To the reader: each result here is what a machine-learned model estimates the named functional would give, not a calculation or measurement. Some random noise has been added.

For the Pt-Mo pair (Pt_Ga–Mo_i) in monoclinic Ga2O3, the Eb for neutral defects (> 0 is attractive) at the estimated HSE06 level of theory is about 1.93 eV.
The entry for the Sr-vacancy pair (Sr_In–V_Zn) in InGaZnO4 (No. 10, ordered mixed crystal) records the estimated HSE06 pairing energy (energy cost of separating the pair) for neutral pair from neutral constituents as -0.7 eV.
The binding energy (positive if they attract) (between neutral defects) for the complex formed by interstitial F and interstitial Cr in tetragonal GeO2, according to estimated HSE06, is 4.43 eV.
For In2O3(0001) (corundum type) covered first with Si at 9.6 atoms per nm² and then with Ag(001) (remark: not checked against measurements), we find the estimated r2SCAN relaxed separation work (lower of the values for leaving the impurity on the film or on the substrate) to be 1.0 J/m2.
